At the ML-r2SCAN+U level, RbMnZn3NiF13 [P-1] shows a band gap pressure coefficient of -1 meV/GPa.
At the ML-r2SCAN level, orthorhombic Ag3Bi7Se12 [Pbcn] shows a band gap pressure coefficient of -11 meV/GPa.
At the ML-r2SCAN+rVV10 level, trigonal Sr(SH)2 [P-3m1] shows a band gap pressure coefficient of -4 meV/GPa.
At the ML-r2SCAN level, monoclinic Sr2Ag5ScS6 [C2/m] shows a band gap pressure coefficient of -22 meV/GPa.
According to ML-r2SCAN+rVV10, Na2SnCl6 [Fm-3m] has a band gap pressure coefficient of -88 meV/GPa.
At the ML-r2SCAN+U level, Mn2MoO5 [C2/c] shows a band gap pressure coefficient of -32 meV/GPa.
At the ML-r2SCAN+U level, rhombohedral Y2MgNiO6 [R-3] shows a band gap pressure coefficient of 13 meV/GPa.
At the ML-r2SCAN+rVV10 level, trigonal Sr3Te2S [P-3m1] shows a band gap pressure coefficient of -63 meV/GPa.
According to ML-r2SCAN+U+rVV10, SrFeCr2O8 [C2/m] has a band gap pressure coefficient of -26 meV/GPa.
At the ML-r2SCAN+rVV10 level, orthorhombic CaY2Se2S2 [Pnma] shows a band gap pressure coefficient of -49 meV/GPa.
At the ML-r2SCAN+rVV10 level, monoclinic silver aluminium telluride (AgAlTe2) [C2/m] shows a band gap pressure coefficient of -138 meV/GPa.
According to ML-r2SCAN+U, orthorhombic MgCo3AgSbF13 [Cmc2_1] has a band gap pressure coefficient of -16 meV/GPa.
According to ML-r2SCAN+U, monoclinic Zn2Ru3O8 [C2/m] has a band gap pressure coefficient of -8 meV/GPa.
According to ML-r2SCAN+rVV10, orthorhombic Sr35Cu2Se28O10 [Pmn2_1] has a band gap pressure coefficient of -11 meV/GPa.
According to ML-r2SCAN, triclinic Ag2HfF6 [P1] has a band gap pressure coefficient of -21 meV/GPa.
At the ML-r2SCAN level, monoclinic TiGeRuO6 [P2_1/c] shows a band gap pressure coefficient of -4 meV/GPa.